Rough figures, taken from calculations and perturbed at random

approximate DFT-HSE06 predicts that Al on the Si site adjacent to Al on the Si site in HfSiO4 in I41/amd (remark: the host may rearrange around Al_Si–Al_Si(+2); the host may rearrange around Al_Si–Al_Si(+1)) has a (+2/+1) defect level above the top of the valence band of 0 eV.
approximate DFT-HSE06 gives Mg on the Hf site adjacent to Sc on the Hf site in monoclinic HfO2 a (0/−1) defect level above the top of the valence band of 0.79 eV.
approximate DFT-HSE06 predicts that N on the O site adjacent to a missing Al atom in theta-Al2O3 (remark: N_O–v_Al(-3) may not be converged; N_O–v_Al(-4) may not be converged; N_O–v_Al can rearrange into a lower defect) has a (−3/−4) defect level above the top of the valence band of 3.3 eV.
approximate DFT-HSE06 predicts that a N self-interstitial adjacent to a N self-interstitial in 2H-AlN has a (−1/−2) defect level above the top of the valence band of 3.28 eV.
approximate DFT-HSE06 predicts that N on the O site in monoclinic Ga2O3 has a (0/−1) defect level above the top of the valence band of 2.35 eV.
approximate DFT-HSE06 predicts that In on the Sn site adjacent to Na on the Sn site in α-SnO in P4/nmm has a (0/−2) defect level above the top of the valence band of 0.67 eV.
approximate DFT-HSE06 predicts that C on the Ga site adjacent to In on the Ga site in hexagonal GaN has a (+1/0) defect level above the top of the valence band of 2.97 eV.
approximate DFT-HSE06 gives La on Zr's site next to interstitial F in monoclinic ZrO2 in P21/c (remark: the host may rearrange around La_Zr–F_i(0)) a (0/−2) defect level above the top of the valence band of 2.07 eV.
approximate DFT-HSE06 predicts that an O self-interstitial in low quartz (SiO2) has a (−1/−2) defect level above the top of the valence band of 4.73 eV.
approximate DFT-HSE06 gives C on O's site next to interstitial F in bixbyite In2O3 in Ia-3 (remark: C_O–F_i(+3) can rearrange into a lower defect; C_O–F_i(+3) may not be converged; C_O–F_i(+2) can rearrange into a lower defect) a (+3/+2) defect level above the top of the valence band of 2.06 eV.
approximate DFT-HSE06 gives C on O's site next to Sc on Hf's site in HfZrO4 in Pc (an ordered alloy) a (−1/−3) defect level above the top of the valence band of 3.2 eV.
approximate DFT-HSE06 predicts that F on the C site adjacent to N in an interstitial position in 4H-SiC (remark: F_C–N_i(+2) can rearrange into a lower defect; F_C–N_i can rearrange into a lower defect) has a (+2/+1) defect level above the top of the valence band of 0.76 eV.
approximate DFT-HSE06 predicts that Al on the La site in A-type La2O3 has a (+1/0) defect level above the top of the valence band of 0.67 eV.
approximate DFT-HSE06 predicts that a substitutional Au atom adjacent to a substitutional In atom in diamond cubic Si in Fd-3m has a (−1/−2) defect level above the top of the valence band of 1.08 eV.
approximate DFT-HSE06 gives P on the Si site adjacent to a missing Si atom in beta-Si3N4 (remark: the host may rearrange around P_Si–v_Si(+1); the host may rearrange around P_Si–v_Si(0); P_Si–v_Si can rearrange into a lower defect) a (+1/0) defect level above the top of the valence band of 0.48 eV.
approximate DFT-HSE06 predicts that C on O's site in rutile SnO2 in P42/mnm (remark: C_O(+6) may not be converged; C_O(+4) may not be converged; the host may rearrange around C_O(+4); the host may rearrange around C_O(+6)) has a (+6/+4) defect level above the top of the valence band of 1.23 eV.